Estimates for ideal, clean interfaces

Compound & Theory & Work of separation [J/m²] \\
\hline
tetragonal Nb₅Se₄(110) on a cubic ScRh₃(100) substrate & estimated r²SCAN+rVV10 & 2.66 \\
cubic Rb₂Se(110) on an orthorhombic BaMgF₄(010) substrate & estimated r²SCAN+rVV10 & 0.59 \\